| crystal | symmetry | method | total (electronic + ionic) dielectric constant |
|---|---|---|---|
| Sc3CsO5 | Cmcm, No. 63 | ML-r2SCAN meta-GGA | 15.8 |
| TmSc3S6 | P-1, No. 2 | ML-r2SCAN meta-GGA | 18.6 |